Values estimated by a neural network for known or invented materials.

When the (110) facet of Ni6Al2B (Fm-3m) is calculated with ML-RPBE, the adsorption energy of O by RPBE is -0.6 eV.
When Rb2Se3 (Cmc21) is calculated with ML-GW (G0W0@r²SCAN), the estimated band gap is 2.1 eV.
When Ca3TeS2 (Immm) is calculated with ML-r2SCAN, the electronic permittivity by r2SCAN is 5.1.
We ran ML-HSE06 on BiBeO(AsO4) (P21/c) and found that its estimated band gap is 5.1 eV.